Estimated by a model fitted to DFT

Crystal	Symmetry	Case	Functional	Remark	Result
tetragonal SrTiO3	-	Sc at a site normally held by Ti with Ag at a site normally held by Ti as its nearest neighbour	ML-estimated HSE06	shallow levels aren't counted	ε(+1/0) measured down from the conduction band edge 3 eV
β-Si3N4	-	La on Si's site next to Zn on Si's site	ML-HSE06	shallow levels aren't counted	transition level below conduction band (-2/-3) 2.96 eV
c-In2O3	-	complex of C at an O site and Na replacing an In atom	ML-HSE06	shallow levels aren't counted	CBM-referenced depth of ε(+4/+2) 0.75 eV
ZrSiO4	I41/amd	1NN complex of substitutional Sr on the Si site with P at a site normally held by O	ML-HSE06	shallow levels aren't counted	E_C − ε(+1/-1) 3.2 eV
w-AlN	-	complex of a single As atom replacing N and Cl at an interstitial site at nearest-neighbour separation	ML-estimated HSE06	shallow levels aren't counted	ε(+1/-1) measured down from the conduction band edge 2.28 eV
monoclinic ZrO2	-	Sb_Zr-Se_O complex	ML-predicted HSE06	shallow levels aren't counted	distance of the +1/-1 level below the conduction band 1.61 eV
quartz (silicon(IV) oxide)	P3221	aluminum substitutional on silicon paired with an interstitial vanadium atom	estimated hybrid DFT (HSE06)	shallow levels aren't counted	(-1/-2) charge transition level below the CBM 0.1 eV